Output of a DFT surrogate for possibly hypothetical materials

Crystal	Functional	Remark	ρ [g/cm³]
a-Bi₂O₃-PbO-ZrO₂ (molar ratio 28.2:42.3:29.5)	ML-r2SCAN+rVV10	a learned potential made the glass	7.57